Machine-learning estimates for possibly hypothetical materials (not first-principles results)

Calculations on the (100) surface of OsO2 (Fm-3m) (from the bulk band edges) with ML-HSE06 hybrid DFT yield an ionization energy of 6.50 eV.

With ML-HSE06 hybrid DFT, we obtain for the (11-1) surface of MgPtAu2O4 (P-1) (from the bulk band edges) an ionization energy of 5.83 eV.

Calculations on Cs2LiScBi2(110) surface (Ibam, No. 72) (from the bulk band edges) with ML-HSE06 hybrid DFT yield an ionization energy of 2.39 eV.

Calculations on K2Th2S5(100) surface (Cmce, No. 64) (from the bulk band edges) with ML-HSE06 hybrid DFT yield an ionization energy of 3.69 eV.